Estimates, from a fitted model

Here, CsNbS2O7 has an ML-estimated band gap of 3.9 eV.

OK so La3Ni6Sn3MoP5 has an ML-estimated Debye temperature of 330 K.

Ag2Zn0.9SiCd0.1S4's room-temperature ML-estimated band gap is 3.18 eV.

PrNiPO (P4/nmm, #129) is characterized by an ML-estimated out-of-plane lattice constant of 1.024 nm.

The ML-estimated thermal conductivity of Mn3Se4 is roughly 1.75 W/(m K).

Recall that the ML-estimated Debye temperature θ_D of Au0.35Pt0.65Te2 is 215 kelvins.

Ta0.03W0.97B has an ML-estimated compression modulus of 378 gigapascals.

Students should remember that Al1.97Lu0.03O3 has an ML-estimated electron affinity of 0.09 eV.

Hint: K2SiCl6 has an ML-estimated highest optical phonon frequency of 427 cm⁻¹.

Sample: SrEu2MgO5. Known ML-estimated room-temperature thermal conductivity: 1.6 W/(m K).

Ba4P2S (RT): ML-estimated atomic volume = 35 Å^3

IIRC the ML-estimated thermal conductivity of Cd0.85Hg0.15Te is around 1.36 W/(m K).